ML estimates for real and hypothetical materials (not calculations):

ML-r2SCAN+rVV10 run on a-Zn32.4Ge8.6Ga2.7Mg1.4O55 (remark: a learned potential made the glass) finished: modulus of elasticity in tension = 87 GPa